compound, space group, method, bulk over shear modulus
Pd₃Pt₄Si, "I4/mmm, #139", ML-r²SCAN, 4.76
LiSi₂As₃, "P3̄, #147", ML-r2SCAN+rVV10, 1.54
Sr2Cu5Si3, P4mm, ML-r²SCAN, 1.88
RhSrSi₃, "I4mm, #107", ML-r²SCAN, 2.09